Calculated results with some random noise added

| compound | symmetry | case | method | migration barrier (along [0 0 1]) [eV] |
|---|---|---|---|---|
| HfO2 | P21/c | Be migration by the interstitial mechanism, monoclinic, charge +2 | approximate DFT-r2SCAN | 0.29 |